* Ba(AsF₆)F (#2), O_F, in the growth that favours it most: ML-r²SCAN with HSE06 band edges (remark: further charges may be stable) formation energy with the Fermi level at midgap 1.38 eV
* NbFeSb (niobium iron antimonide) (#216), Va_Fe, in the growth that favours it most: ML-r²SCAN with HSE06 band edges (remark: further charges may be stable) formation energy with the Fermi level at midgap 1.39 eV
* Ca3Al2P4 (C2/c), interstitial Al, in the growth that favours it most: ML-r²SCAN with HSE06 band edges (remark: further charges may be stable) formation energy with the Fermi level at midgap 2.38 eV
* AgInS2 (Pnnm), S on In's site, in the growth that favours it most: ML-r²SCAN+rVV10 with HSE06 band edges (remark: further charges may be stable) formation energy with the Fermi level at midgap 1.84 eV
* Ba₃SrTi₄O₁₂ (#107), Cr_Ti: an ML model of the study of a defect (r²SCAN, against HSE06's band edges) (remark: further charges may be stable) defect formation energy for a midgap Fermi level, minimized over the allowed atomic chemical potentials 0.09 eV
* Cd₃ZnTe₄ (#121), N_Te: an ML model of the study of a defect (r²SCAN+rVV10, against HSE06's band edges) (remark: further charges may be stable) defect formation energy for a midgap Fermi level, minimized over the allowed atomic chemical potentials 2.53 eV
* Zn₂Si₂As₃P (#5), Li_Zn, in the growth that favours it most: ML-r²SCAN with HSE06 band edges (remark: further charges may be stable) formation energy with the Fermi level at midgap 0.18 eV
* Mg₂ZnO₃ (#71), Li_Zn, in the growth that favours it most: ML-r²SCAN with HSE06 band edges (remark: further charges may be stable) formation energy with the Fermi level at midgap -0.78 eV